| formula | method | remark | Φ<sub>Bn</sub> [eV] |
|---|---|---|---|
| Fm-3m Pt(110) on Ibam Ba2ZnBi2(010) | ML-r2SCAN+rVV10 with HSE06 band edges | this method failed a lab check | 0.17 |
| LaPb<sub>3</sub>(100) (Pm-3m) on a BN(0001) (P6<sub>3</sub>/mmc) substrate | ML-r2SCAN+rVV10 with HSE06 band edges | this method failed a lab check | 1.50 |